ML estimates for known or invented materials

1. triclinic Zn₁₅CaSi₈O₄₀ [P1]: ML-hybrid DFT (HSE06) estimated energy gap 4.4 eV
2. Ge2Sb2PtRh [P4/nmm]: ML-hybrid DFT (HSE06) estimated energy gap 0.0 eV